{"compound": "hexagonal ordered HfZrSi0.5Ge0.5O6", "space_group": "P63", "method": "ML-r2SCAN", "largest gap in the vibrational density of states (VDOS) [cm-1]": 69}
{"compound": "orthorhombic Ba5La2Nd6Mg4O21", "space_group": "Cmce", "method": "ML-r2SCAN", "largest gap in the vibrational density of states (VDOS) [cm-1]": 9}
{"compound": "Zr3Rh", "space_group": "Pm-3m", "method": "ML-r2SCAN", "largest gap in the vibrational density of states (VDOS) [cm-1]": 0}
{"compound": "CaAlON", "space_group": "Pca21", "method": "ML-r2SCAN", "largest gap in the vibrational density of states (VDOS) [cm-1]": 11}